Rough figures, taken from calculations and perturbed at random.

What does approximate r2SCAN+rVV10 with HSE06 band edges give for the electron barrier from the lower sheet into the upper of the PtTeSe/GaSe vdW heterojunction? about -1.07 eV.
For the MoSe2/HfS2 vdW heterojunction, the electron barrier from the lower sheet into the upper at the approximate r2SCAN+rVV10 with HSE06 band edges level of theory is about 1.84 eV.
The approximate r2SCAN+rVV10 with HSE06 band edges number for the electron barrier from the lower sheet into the upper of the WSTe/MoSSe vdW heterojunction is 0.69 eV.
The predicted electron barrier from the lower sheet into the upper for MgAl2Se4 on SnS2 (remark: unreliable, as it has next to no gap), using approximate r2SCAN+rVV10 with HSE06 band edges, is 1.17 eV.
In the case of MoTeSe on PtTeS, the electron barrier from the lower sheet into the upper from approximate r2SCAN+rVV10 with HSE06 band edges is about 1.5 eV.
Note on SnSe on PtSe2: electron barrier from the lower sheet into the upper with approximate r2SCAN+rVV10 with HSE06 band edges is 0.56 eV.
Approximate r2SCAN+rVV10 with HSE06 band edges predicts the electron barrier from the lower sheet into the upper for PtSe2 on PtTeS to be 1.58 eV.
At the approximate r2SCAN+rVV10 with HSE06 band edges level, the electron barrier from the lower sheet into the upper for the MoSeS/SnSe2 vdW heterojunction is about 0.88 eV.
The electron barrier from the lower sheet into the upper that approximate r2SCAN+rVV10 with HSE06 band edges assigns to the W0.75Mo0.25S2/HfSeS vdW heterojunction is 0.7 eV.
The electron barrier from the lower sheet into the upper obtained with approximate r2SCAN+rVV10 with HSE06 band edges for the SnS2/HfS2 vdW heterojunction is about 0.2 eV.
For the Sb2Te2Se/In2Se3-tet vdW heterojunction, the electron barrier from the lower sheet into the upper at the approximate r2SCAN+rVV10 with HSE06 band edges level of theory is -0.03 eV.
The approximate r2SCAN+rVV10 with HSE06 band edges electron barrier from the lower sheet into the upper for ZrSe2 on PtTeS is 0.06 eV.
The electron barrier from the lower sheet into the upper obtained with approximate r2SCAN+rVV10 with HSE06 band edges for ZrSe2 on ZrS2 is about -0.1 eV.
For the PtSeTe/W0.5Mo0.5Se2 vdW heterojunction, the approximate r2SCAN+rVV10 with HSE06 band edges electron barrier from the lower sheet into the upper is 0.01 eV.
For In2Se3-oct on SbI3, approximate r2SCAN+rVV10 with HSE06 band edges gives the electron barrier from the lower sheet into the upper as -1.40 eV.
The electron barrier from the lower sheet into the upper obtained with approximate r2SCAN+rVV10 with HSE06 band edges for BiOI on MoSi2N4 is about -1.12 eV.
